ML estimates for materials that may not exist (not calculations):

ML-r²SCAN+rVV10 run on Si (110) on hexagonal CdS (10-10) (remark: this method failed a lab check) finished: work of separation = 1.3 J/m²
ML-DFT-r2SCAN run on monoclinic Ca5ZnGe2As5P in P2_1/m, (001) surface finished: surface energy = 0.6 J/m²